A fitted model's guesses:

When a Zn(0001) coating on rhombohedral trifluoride-type AlF3(01−12) is calculated with ML-r2SCAN+rVV10 (remark: this method failed a lab check), the work of separation (WoS) is 0.27 J/m².
When a CoAl(110) coating on rock salt-type HfN(110) is calculated with ML-r2SCAN+rVV10 (remark: this method failed a lab check), the work of separation (WoS) is 3.41 J/m².
We ran ML-r2SCAN+rVV10 on Mo(110) on CoSi2(111) (fluorite structure) (remark: this method failed a lab check) and found that its work of separation (WoS) is 4.46 J/m².
When a Bi(0001) coating on β-NaFeO2-type MgSiN2(100) is calculated with ML-r2SCAN+rVV10 (remark: this method failed a lab check), the work of separation (WoS) is 0.62 J/m².
When a Be(0001) coating on CrB-type VB(111) is calculated with ML-r2SCAN+rVV10 (remark: this method failed a lab check), the work of separation (WoS) is 3.88 J/m².
We ran ML-r2SCAN+rVV10 on a Ru(0001) coating on molybdenum disilicide-type MoSi2(001) (remark: this method failed a lab check) and found that its work of separation (WoS) is 4.87 J/m².
We ran ML-r2SCAN+rVV10 on a Ni(001) coating on TaN-terminated ε-Fe2N-type Ta2N(10−11) (remark: this method failed a lab check) and found that its work of separation (WoS) is 3.62 J/m².
We ran ML-r2SCAN+rVV10 on a Pt(111) coating on Sc-terminated aluminium diboride-type ScB2(11−21) (remark: this method failed a lab check) and found that its work of separation (WoS) is 3.99 J/m².
We ran ML-r2SCAN+rVV10 on a Pb(001) coating on V-terminated A15-type V3Si(111) (remark: this method failed a lab check) and found that its work of separation (WoS) is 2.09 J/m².
When an Al(111) coating on anti-CdI2-type Nb2C(01−11) is calculated with ML-r2SCAN+rVV10 (remark: this method failed a lab check), the work of separation (WoS) is 3.11 J/m².
When a Cu3Au(111) coating on Ti-terminated Mn5Si3-type Ti5Si3(0001) is calculated with ML-r2SCAN+rVV10 (remark: this method failed a lab check), the work of separation (WoS) is 3.11 J/m².
When a Cu(001) coating on ilmenite-type ZnTiO3(0001) is calculated with ML-r2SCAN+rVV10 (remark: this method failed a lab check), the work of separation (WoS) is 1.19 J/m².
When Cu(111) on Ti2N(110) (anti-rutile structure) is calculated with ML-r2SCAN+rVV10 (remark: this method failed a lab check), the work of separation (WoS) is 3.03 J/m².
We ran ML-r2SCAN+rVV10 on Zn(0001) on Mo2N(101) (anti-anatase structure) (remark: this method failed a lab check) and found that its work of separation (WoS) is 2.22 J/m².
When a Mo(110) coating on Sr-terminated orthorhombic perovskite-type SrSnO3(010) is calculated with ML-r2SCAN+rVV10 (remark: this method failed a lab check), the work of separation (WoS) is 1.14 J/m².
When Cd(0001) on TiC(110) (rock salt structure) is calculated with ML-r2SCAN+rVV10 (remark: this method failed a lab check), the work of separation (WoS) is 2.23 J/m².
When an In(101) coating on MnP-type PtSi(111) is calculated with ML-r2SCAN+rVV10 (remark: this method failed a lab check), the work of separation (WoS) is 1.73 J/m².
We ran ML-r2SCAN+rVV10 on a Ce(001) coating on α-MoB-type MoB(112) (remark: this method failed a lab check) and found that its work of separation (WoS) is 3.45 J/m².
We ran ML-r2SCAN+rVV10 on a Pd(111) coating on rhombohedral oxyfluoride-type YOF(0001) (remark: this method failed a lab check) and found that its work of separation (WoS) is 0.59 J/m².
We ran ML-r2SCAN+rVV10 on a CuPd(110) coating on anti-CdI2-type Ta2C(0001) (remark: this method failed a lab check) and found that its work of separation (WoS) is 4.92 J/m².
When Co(0001) on La2O3(0001) (A-type sesquioxide structure) is calculated with ML-r2SCAN+rVV10 (remark: this method failed a lab check), the work of separation (WoS) is 1.24 J/m².
We ran ML-r2SCAN+rVV10 on a Nb(110) coating on β-YF3-type YF3(111) (remark: this method failed a lab check) and found that its work of separation (WoS) is 0.96 J/m².
We ran ML-r2SCAN+rVV10 on Pt(111) on HfC(001) (rock salt structure) (remark: this method failed a lab check) and found that its work of separation (WoS) is 3.48 J/m².
When a CuAu(101) coating on orthorhombic perovskite-type LaInO3(100) is calculated with ML-r2SCAN+rVV10 (remark: this method failed a lab check), the work of separation (WoS) is 1.22 J/m².